Machine-learning estimates, not calculations

According to surrogate HSE06 hybrid DFT, a vacancy of O next to interstitial C in MgO (Fm-3m) (remark: shallow levels aren't counted) has a (1-/2-) level's depth below the conduction band minimum of 0.7 eV.
At the ML-HSE06 hybrid DFT level, Ag on W's site next to Mg on W's site in 2H-WSe2 (P63/mmc) shows a binding energy E_b (energy cost of separating the pair) for Fermi energy at the conduction band edge of -0.96 eV.
At the ML-HSE06 hybrid DFT level, the complex formed by carbon incorporated on the hafnium sublattice and iron incorporated on the hafnium sublattice in baddeleyite-type HfO2 shows a binding energy E_b (energy cost of separating the pair) for neutral defects of 0.61 eV.
At the ML-HSE06 hybrid DFT level, Fe on Zr's site next to Sr on Zr's site in monoclinic ZrO2 (P21/c) shows a binding energy E_b (energy cost of separating the pair) for Fe_{Zr}[0] + Sr_{Zr}[2-] -> (Fe_{Zr}–Sr_{Zr})[2-] of 0.6 eV.
At the ML-HSE06 hybrid DFT level, F migration by the vacancy mechanism in SrTiO3 (I4/mcm) (tetragonal, on O's site, paired with a vacancy of O, charge +3) shows a migration barrier of 0.61 eV.
According to surrogate HSE06 hybrid DFT, C on O's site next to Sr on Si's site in alpha-quartz SiO2 (P3221) (remark: shallow levels aren't counted) has a (1+/0) level relative to the valence band maximum of 3.8 eV.
At the ML-estimated HSE06 hybrid DFT level, the complex formed by hafnium incorporated on the aluminum sublattice and titanium incorporated on the aluminum sublattice in rhombohedral LaAlO3 shows a binding energy E_b (energy cost of separating the pair) for Fermi energy at the conduction band edge of 0.14 eV.
At the ML-estimated HSE06 hybrid DFT level, Cd on B's site next to S on N's site in BN (F-43m) shows a binding energy E_b (energy cost of separating the pair) for Cd_{B}[1-] + S_{N}[1+] -> (Cd_{B}–S_{N})[0] of 0.62 eV.
At the ML-HSE06 hybrid DFT level, Ga on Mo's site next to a vacancy of Mo in 2H-MoS2 (P63/mmc) (remark: shallow levels aren't counted) shows a (0/1-) level relative to the valence band maximum of 0.29 eV.
According to estimated HSE06 hybrid DFT, the complex formed by silicon incorporated on the aluminum sublattice and cobalt at an interstitial site in AlAs has a binding energy E_b (energy cost of separating the pair) for neutral defects of 0.3 eV.
At the ML-estimated HSE06 hybrid DFT level, the complex formed by cadmium incorporated on the germanium sublattice and hydrogen at an interstitial site in alpha-quartz GeO2 shows a binding energy E_b (energy cost of separating the pair) for Cd_{Ge}[1-] + H_{i}[1+] -> (Cd_{Ge}–H_{i})[0] of 1.73 eV.
At the ML-HSE06 hybrid DFT level, the complex formed by arsenic incorporated on the nitrogen sublattice and magnesium incorporated on the silicon sublattice in beta-Si3N4 shows a binding energy E_b (energy cost of separating the pair) for neutral defects of 3.15 eV.
At the surrogate HSE06 hybrid DFT level, the complex formed by fluorine incorporated on the oxygen sublattice and germanium incorporated on the beryllium sublattice in wurtzite BeO (remark: shallow levels aren't counted) shows a (1-/3-) level relative to the valence band maximum of 8.41 eV.
According to ML-estimated r2SCAN meta-GGA, He_{i} diffusion in β-Ga2O3 (q=0) has a migration barrier of 0.52 eV.
At the ML-estimated HSE06 hybrid DFT level, the complex formed by germanium incorporated on the zirconium sublattice and iodine incorporated on the oxygen sublattice in ordered Hf0.5Zr0.5O2 (Pc, no. 7) (ordered alloy) shows a binding energy E_b (energy cost of separating the pair) for Ge_{Zr}[1+] + I_{O}[5+] + h⁺ -> (Ge_{Zr}–I_{O})[7+] of 1.16 eV.
At the ML-HSE06 hybrid DFT level, the complex formed by sodium incorporated on the silicon sublattice and chlorine at an interstitial site in sinoite (Si2N2O) shows a binding energy E_b (energy cost of separating the pair) for Na_{Si}[3-] + Cl_{i}[1-] -> (Na_{Si}–Cl_{i})[4-] of -0.48 eV.
According to ML-HSE06 hybrid DFT, the complex formed by hafnium incorporated on the titanium sublattice and iron at an interstitial site in anatase (TiO2) has a binding energy E_b (energy cost of separating the pair) for Hf_{Ti}[0] + Fe_{i}[3+] + h⁺ -> (Hf_{Ti}–Fe_{i})[4+] of -0.06 eV.
At the ML-estimated HSE06 hybrid DFT level, interstitial C next to interstitial Mn in C (Fd-3m) (remark: shallow levels aren't counted) shows a (0/1-) level relative to the valence band maximum of 4.21 eV.
At the ML-estimated HSE06 hybrid DFT level, the complex formed by hydrogen at an interstitial site and nickel at an interstitial site in Ge shows a binding energy E_b (energy cost of separating the pair) for Fermi energy at the valence band edge of 0.31 eV.
According to ML-HSE06 hybrid DFT, the complex formed by lanthanum incorporated on the yttrium sublattice and lanthanum incorporated on the yttrium sublattice in cubic Y2O3 (Ia-3, no. 206) has a binding energy E_b (energy cost of separating the pair) for La_{Y}[1-] + La_{Y}[0] -> (La_{Y}–La_{Y})[1-] of 0.11 eV.
At the surrogate HSE06 hybrid DFT level, the complex formed by boron incorporated on the zinc sublattice and lithium incorporated on the zinc sublattice in InGaZnO4 (P2/m, no. 10) (ordered alloy) shows a binding energy E_b (energy cost of separating the pair) for B_{Zn}[1+] + Li_{Zn}[0] -> (B_{Zn}–Li_{Zn})[1+] of 0.36 eV.
According to ML-estimated HSE06 hybrid DFT, the complex formed by gold incorporated on the silicon sublattice and tin incorporated on the germanium sublattice in zincblende Si0.5Ge0.5 (ordered alloy) has a binding energy E_b (energy cost of separating the pair) for Au_{Si}[0] + Sn_{Ge}[0] -> (Au_{Si}–Sn_{Ge})[0] of 0.2 eV.
At the ML-HSE06 hybrid DFT level, the complex formed by calcium incorporated on the aluminum sublattice and iron incorporated on the aluminum sublattice in AlN shows a binding energy E_b (energy cost of separating the pair) for Ca_{Al}[1-] + Fe_{Al}[1-] -> (Ca_{Al}–Fe_{Al})[2-] of -0.43 eV.
According to surrogate HSE06 hybrid DFT, the complex formed by chlorine incorporated on the carbon sublattice and tellurium incorporated on the silicon sublattice in 3C-SiC has a binding energy E_b (energy cost of separating the pair) for neutral defects of 0.78 eV.
According to ML-estimated HSE06 hybrid DFT, Mo on Ga's site next to W on Ga's site in zinc-blende GaAs (F-43m) has a binding energy E_b (energy cost of separating the pair) for Mo_{Ga}[0] + W_{Ga}[0] -> (Mo_{Ga}–W_{Ga})[0] of 0.54 eV.
At the surrogate r2SCAN meta-GGA level, Sn_{i} diffusion in zircon-type ZrSiO4 (q=+2) shows a migration barrier of 0.73 eV.
At the ML-estimated HSE06 hybrid DFT level, the complex formed by hafnium incorporated on the gallium sublattice and a gallium interstitial in GaN shows a binding energy E_b (energy cost of separating the pair) for neutral defects of 0.65 eV.
At the surrogate r2SCAN meta-GGA level, Mo_{i} diffusion in cuprite Cu2O (q=+3) shows a migration barrier of 1.08 eV.
At the ML-estimated HSE06 hybrid DFT level, Sn_{i} diffusion in orthorhombic YF3 (q=0) shows a migration barrier of 0.65 eV.
At the ML-r2SCAN meta-GGA level, diffusion of sulfur-site arsenic via sulfur vacancies in zincblende ZnS (q=0) shows a migration barrier of 2.25 eV.
According to estimated HSE06 hybrid DFT, the complex formed by germanium incorporated on the gallium sublattice and selenium incorporated on the phosphorus sublattice in GaP has a binding energy E_b (energy cost of separating the pair) for Ge_{Ga}[1+] + Se_{P}[1+] -> (Ge_{Ga}–Se_{P})[2+] of -0.59 eV.
At the estimated r2SCAN meta-GGA level, Se migration by the interstitial mechanism in HfSiO4 (I41/amd) (zircon-type, charge 0) shows a migration barrier of 0.41 eV.